Machine-learning estimates, not calculations

ML-predicted r2SCAN+rVV10 predicts that a film of Sc5Si3(0001) on hafnium carbide (100) has a work of separation per unit area of 2 J/m².
ML-predicted r2SCAN+rVV10 gives a film of titanium silicon carbide (0001) on cobalt chromite (111) (remark: this method failed a lab check: work of separation) a work of separation per unit area of 3.4 J/m².